Estimated by a model fitted to DFT

When NiAs(10-10) with a PtSi(100) overlayer is calculated with ML-r2SCAN+rVV10, the work of separation is 1.97 J/m². When TiGa3(101) with a Nb5Si3(110) overlayer is calculated with ML-r2SCAN+rVV10, the work of separation is 4.15 J/m². When Li(111) with a ScAl3(100) overlayer is calculated with ML-r2SCAN+rVV10, the work of separation is 1.95 J/m². When Rh(111) with a NbSi2(0001) overlayer is calculated with ML-r2SCAN+rVV10, the work of separation is 5.43 J/m². We ran ML-r2SCAN+rVV10 on BaH2(100) with a CoSn2(101) overlayer (remark: this method failed a lab check: work of separation) and found that its work of separation is 0.95 J/m². When AlAs(110) with a Cr3C2(101) overlayer is calculated with ML-r2SCAN+rVV10 (remark: this method failed a lab check: work of separation), the work of separation is 2.27 J/m². When B6P(0001) with a Mg(0001) overlayer is calculated with ML-r2SCAN+rVV10 (remark: this method failed a lab check: work of separation), the work of separation is 2.88 J/m². When PbS(111) with a ZnTe(111)A overlayer is calculated with ML-r2SCAN+rVV10, the work of separation is 0.34 J/m². We ran ML-r2SCAN+rVV10 on LaP(100) with a RuTe2(100) overlayer and found that its work of separation is 0.67 J/m². We ran ML-r2SCAN+rVV10 on Pm-3m CoGa(110) on Pnma SnSe(100) (remark: this method failed a lab check: work of separation) and found that its work of separation is 0.99 J/m². When P4/mmm CoPt(001) on P6322 Ni3N(0001) is calculated with ML-r2SCAN+rVV10, the work of separation is 4.35 J/m². We ran ML-r2SCAN+rVV10 on CoCr2O4(100) with a MoN(10-10) overlayer (remark: this method failed a lab check: work of separation) and found that its work of separation is 2.79 J/m².